Surrogate-model predictions

Pm-3m HoHg(110) on I41md NbP(101)
functional: ML-estimated r2SCAN+rVV10
work of interfacial separation: 2.84 J m-2

P63/mmc PtSb(10-11) on Fm-3m LiH(100)
functional: ML-estimated r2SCAN+rVV10
remark: this method failed a lab check: work of separation
work of interfacial separation: 1.26 J m-2

VB2(10-12) [P6/mmm]/CdS(110) [F-43m] interface
functional: ML-estimated r2SCAN+rVV10
remark: this method failed a lab check: work of separation
work of interfacial separation: 1.93 J m-2

I-4 ZnAl2Te4(100) on P63/mmc InGaO3(11-20)
functional: ML-estimated r2SCAN+rVV10
work of interfacial separation: 0.65 J m-2

MnPt(110) [P4/mmm]/PdSe(100) [P4_2/mbc] interface
functional: ML-estimated r2SCAN+rVV10
remark: this method failed a lab check: work of separation
work of interfacial separation: 2.29 J m-2

Nb(110) [Im-3m]/ScNi2(110) [Fd-3m] interface
functional: ML-estimated r2SCAN+rVV10
work of interfacial separation: 4.16 J m-2

P3121 Te(10-10) on P-31m BaSb2O6(11-20)
functional: ML-estimated r2SCAN+rVV10
work of interfacial separation: 0.39 J m-2

P63mc CdBr2(0001) [4H polytype] on I-42d CuGaSe2(101)
functional: ML-estimated r2SCAN+rVV10
work of interfacial separation: 0.19 J m-2

Fm-3m PrH2(110) on R-3m CaGa2As2(11-20)
functional: ML-estimated r2SCAN+rVV10
remark: this method failed a lab check: work of separation
work of interfacial separation: 1.24 J m-2

CuAl(10-1) [C2/m]/PtS(110) [P4_2/mmc] interface
functional: ML-estimated r2SCAN+rVV10
remark: this method failed a lab check: work of separation
work of interfacial separation: 2.79 J m-2

LaCu2(10-10) [P6/mmm]/BaNbO3(100) [Pm-3m] interface
functional: ML-estimated r2SCAN+rVV10
work of interfacial separation: 2.51 J m-2

SrPd5(0001) [P6/mmm]/Al2TiO5(010) [Cmcm] interface
functional: ML-estimated r2SCAN+rVV10
remark: this method failed a lab check: work of separation
work of interfacial separation: 1.22 J m-2

P63/mmc YCuO2(11-22) on Fm-3m SnF3(100)
functional: ML-estimated r2SCAN+rVV10
work of interfacial separation: 1.07 J m-2

P63/mmc Ru2B3(10-11) on P-3m1 Ta2C(10-10)
functional: ML-estimated r2SCAN+rVV10
work of interfacial separation: 6.09 J m-2

Fm-3m Pd(100) on Im-3m Ta(110)
functional: ML-estimated r2SCAN+rVV10
work of interfacial separation: 5.8 J m-2

GeSe(100) [Pnma]/HoNiSb(110) [F-43m] interface
functional: ML-estimated r2SCAN+rVV10
work of interfacial separation: 1.05 J m-2

Pd(111) on top of N-terminated tungsten carbide-structured TaN(0001)
functional: ML-estimated r2SCAN+rVV10
remark: this method has passed no lab check, and failed one on pairs that react
work of separation (WoS): 2.51 J m-2

Mg3P2O8(011) [P2_1/c]/HfSiO4(110) [I4_1/amd] interface
functional: ML-estimated r2SCAN+rVV10
work of interfacial separation: 1.08 J m-2

ZrCoBi(110) [F-43m]/La2Hf2O7(110) [Fd-3m] interface
functional: ML-estimated r2SCAN+rVV10
work of interfacial separation: 0.94 J m-2

Pnma SrSnO3(001) on Pnma Sb2S3(100)
functional: ML-estimated r2SCAN+rVV10
work of interfacial separation: 0.63 J m-2

BaZnOS(001) [Cmcm]/CsBr(110) [Pm-3m] interface
functional: ML-estimated r2SCAN+rVV10
work of interfacial separation: 0.28 J m-2

AuSn4(001) [Ccce]/WC(11-20) [P-6m2] interface
functional: ML-estimated r2SCAN+rVV10
work of interfacial separation: 2.38 J m-2

LaGa2(0001) [P6/mmm]/Ta(110) [Im-3m] interface
functional: ML-estimated r2SCAN+rVV10
work of interfacial separation: 3.69 J m-2

LaP(100) [Fm-3m]/BaSnO3(100) [Pm-3m] interface
functional: ML-estimated r2SCAN+rVV10
work of interfacial separation: 2.57 J m-2

YbSi2(11-20) [P6/mmm]/PtSi(100) [Pnma] interface
functional: ML-estimated r2SCAN+rVV10
work of interfacial separation: 2.37 J m-2

AuSn(10-10) [P6_3/mmc]/CuAu(001) [P4/mmm] interface
functional: ML-estimated r2SCAN+rVV10
work of interfacial separation: 2.25 J m-2

Ta2C(0001) [P-3m1]/IrGe4(0001) [P3_121] interface
functional: ML-estimated r2SCAN+rVV10
work of interfacial separation: 4.25 J m-2

TaO2(110) [P4_2/mnm]/LaSn3(111) [Pm-3m] interface
functional: ML-estimated r2SCAN+rVV10
work of interfacial separation: 1.2 J m-2

Pt(111) [Fm-3m]/Ta3AlC2(0001) [P6_3/mmc] interface
functional: ML-estimated r2SCAN+rVV10
work of interfacial separation: 5.78 J m-2

Nb2C(100) [Pnma]/TbTe(100) [Fm-3m] interface
functional: ML-estimated r2SCAN+rVV10
work of interfacial separation: 1.91 J m-2

ScS(100) [Fm-3m]/Na2PtO2(011) [Immm] interface
functional: ML-estimated r2SCAN+rVV10
remark: this method failed a lab check: work of separation
work of interfacial separation: 0.5 J m-2

PdCoO2(0001) [R-3m]/AcOCl(001) [P4/nmm] interface
functional: ML-estimated r2SCAN+rVV10
remark: this method failed a lab check: work of separation
work of interfacial separation: 1.23 J m-2